Estimates for ideal, clean interfaces

{"formula": "hexagonal ZrNi₃ (0001)/cubic LaNi₂ (111) interface", "xc": "ML-r²SCAN+rVV10", "work of separation [J/m²]": 3.4}
{"formula": "L12 VIr₃ (100)/tetragonal VNi₃ (112) interface", "xc": "ML-r²SCAN+rVV10", "work of separation [J/m²]": 5.7}
{"formula": "tetragonal TiAlN₂ (001) [rock salt (100)]/monoclinic TiO (201) interface", "xc": "ML-r²SCAN+rVV10", "work of separation [J/m²]": 2.7}
{"formula": "Pm-3m BaMoO3(110) on Pbca PdSe2(001)", "xc": "ML-r²SCAN+rVV10", "remark": "this method failed a lab check: work of separation", "work of separation [J/m²]": 0.8}
{"formula": "P6222 TaGe2(10-10) on I4/mmm Li2CN2(101)", "xc": "ML-r²SCAN+rVV10", "remark": "this method failed a lab check: work of separation", "work of separation [J/m²]": 1.1}
{"formula": "cubic AlP (100)/defect chalcopyrite ZnAl₂Se₄ (100) interface", "xc": "ML-r²SCAN+rVV10", "work of separation [J/m²]": 1.7}
{"formula": "Pnma MoGe2(100) on P63/mmc Sr(10-10)", "xc": "ML-r²SCAN+rVV10", "work of separation [J/m²]": 2.1}
{"formula": "α-B₆O (101̄1)/orthorhombic AlGaN₂ (010) [wurtzite (10-10)] interface", "xc": "ML-r²SCAN+rVV10", "work of separation [J/m²]": 2.5}